Calculated results with some random noise added

compound & space group & case & method & remark & result \\
\hline
HfZrO4 & Pc & La_Hf-Sr_Hf pair, an ordered alloy & approximate HSE06 & - & binding energy (positive if they attract) (Fermi level at mid-gap) -0.09 eV \\
α-Al2O3 & R-3c & Cl on O's site next to interstitial O & approximate HSE06 & - & binding energy of the complex formed via Cl_O(+1) + O_i(0) → Cl_O–O_i(+1) 0.85 eV \\
α-quartz SiO2 & - & N substituting for O next to a Li_i interstitial & approximate HSE06 & - & binding energy when E_F lies at mid-gap 1.52 eV \\
2H-MoS2 & P63/mmc & F atom occupying a S site next to P on the S site & approximate HSE06 & - & defect-pair binding energy for F_S(0) + P_S(-1) → F_S–P_S(-1) 0.61 eV \\
wurtzite GaN & - & C on Ga's site next to P on N's site & approximate HSE06 & C_Ga–P_N(+1) can rearrange into a lower defect; C_Ga–P_N can rearrange into a lower defect & E_B (neutral) 1.16 eV \\
monoclinic HfO2 & - & Ti replacing a Hf atom paired with the O vacancy & approximate HSE06 & - & equilibrium binding energy at the host's own trapped hole's level 0.45 eV \\
zinc-blende GaAs & - & complex of substitutional C on the As sublattice and a Ga_As substitution & approximate HSE06 & - & complex binding energy, C_As(-1) + Ga_As(-1) → C_As–Ga_As(-2) -0.1 eV \\
4H-SiC & - & nearest-neighbor pair of a V_Si vacancy and a boron atom occupying a silicon site & approximate HSE06 & B_Si–v_Si can rearrange into a lower defect; v_Si can rearrange into a lower defect & binding energy for B_Si(-1) + v_Si(-1) → B_Si–v_Si(-2) -0.37 eV \\
InGaZnO4 & P2/m & Ga on Zn's site next to Si on Ga's site, an ordered alloy & approximate HSE06 & - & binding energy (positive if they attract) (between neutral defects) -0.26 eV \\